# Neural-network predictions for materials that may not exist (not simulated directly)

## rhombohedral CuIrS2 (space group R-3m, no. 166)
ML-r2SCAN results
bulk modulus B: 119 GPa

## trigonal Cs3K2TlSe3S3 (space group P3m1, no. 156)
ML-r2SCAN+rVV10 results
bulk modulus B: 17.8 GPa